Machine-learning estimates for possibly hypothetical materials (not calculations).

Ag2BaSnS4 (010) grown on InBO3 (10-14) by ML-r²SCAN+rVV10 with HSE06 band edges => valence band offset (film relative to the substrate) 3.12 eV